ML-r2SCAN+rVV10 predicts that amorphous Si89N11 at 2.565 g/cm³ (remark: a learned potential made the glass) has a Young's modulus of 134 GPa.
ML-r2SCAN+rVV10 predicts that amorphous Ta31Si29Al23B17 oxide (remark: a learned potential made the glass) has a Young's modulus of 69 GPa.
ML-r2SCAN+rVV10 predicts that melt-quenched amorphous SiO$_2$-doped SrO (5 mol% SiO$_2$) (remark: a learned potential made the glass) has a Young's modulus of 51.9 GPa.
ML-r2SCAN+rVV10 predicts that melt-quenched amorphous SnO$_2$-SiO$_2$-WO$_3$ (23 mol% SiO$_2$ and 12 mol% WO$_3$, balance SnO$_2$) (remark: a learned potential made the glass) has a Young's modulus of 90 GPa.